Surrogate-model predictions for possibly hypothetical materials (not simulated directly):

As₈Cd₃IrSi₄Te₈Se₈ (C2, No. 5) by ML-r2SCAN+rVV10 → E_f -0.20 eV per atom
Ca5VP4 (P3m1) by ML-r²SCAN → E_f -1.11 eV per atom